In place of calculations or measurements, all entries below give a machine-learned model's estimate of what the named method would yield. Some random noise has been added.

Checked the ML-estimated HSE06 complex binding energy (sum of the two neutral formation energies minus that of the neutral pair) for an extra Na atom between lattice sites in the first coordination shell of F substituting for S in zinc-blende ZnS and got 1.22 eV.
The ML-estimated HSE06 pair stabilization energy (energy saved by combining two neutral defects into a neutral complex) for the nearest-neighbour pair of one F atom in an interstitial position and La on the Cu sublattice in Cu2O is about 2.74 eV.
Note that the ML-estimated HSE06 neutral-pair binding energy (positive when the pair is more stable than its separate neutral parts) for Si substituting for As and C at a site normally held by As on neighbouring sites in zinc-blende BAs is 0.41 eV.
The value we adopt for the ML-estimated HSE06 neutral binding energy (referenced to the two isolated neutral defects, positive if pairing is favoured) of HfO2 (Pca21) with an extra Pd atom between lattice sites sitting right next to the Mg-on-Hf substitution is 5.60 eV.
Applied to substitutional P on the Te site and Sb on the Te sublattice side by side in zinc-blende CdTe, ML-estimated HSE06 gives the pairing energy (isolated neutral defects minus neutral pair, positive if bound) as -0.1 eV.
Evaluating the pair dissociation energy (energy needed to split the neutral pair into isolated neutral defects) for zinc-blende InP with an interstitial Fe atom sitting right next to an extra Nb atom between lattice sites with ML-estimated HSE06 gives 1.87 eV.
The entry for a vacancy left by a missing Zn atom next to the Mo-on-Zn substitution in zinc-blende ZnSe (remark: all defects neutral) records the ML-estimated HSE06 pair binding energy as 2.84 eV.
Based on ML-estimated HSE06, the pair binding energy for the 1NN complex of Sb at a site normally held by O with the Se_O substitutional defect in MgO (Fm-3m) (remark: all defects neutral) is estimated at about 0.48 eV.
The ML-estimated HSE06 number for the binding energy (drop in energy from two distant neutral defects to one neutral pair) of an interstitial Mn atom in the first coordination shell of a vacancy on the In sublattice in InGaZnO4 is 7.73 eV.
For B substituting for Te with a single Al adatom as its nearest neighbour in monolayer MoTe2 (remark: all defects neutral), the ML-estimated HSE06 defect-pair binding energy is 1.40 eV.
Next is a complex of interstitial Ag and a single Bi atom replacing S at nearest-neighbour separation in bulk 2H-MoS2, where ML-estimated HSE06 puts the neutral-pair binding energy (positive when the pair is more stable than its separate neutral parts) at 0.3 eV.
The ML-estimated HSE06 prediction for the pair binding energy (energy of the isolated neutral defects minus that of the neutral pair) of the C-on-O substitution next to the Ba_Be substitutional defect in wurtzite BeO is 1.6 eV.
Entry for a complex of substitutional P on the O site and the Al interstitial at nearest-neighbour separation in Ga2O3 (C2/m): ML-estimated HSE06 binding energy (cost of moving the two defects far apart, all species neutral) = about 1.82 eV.
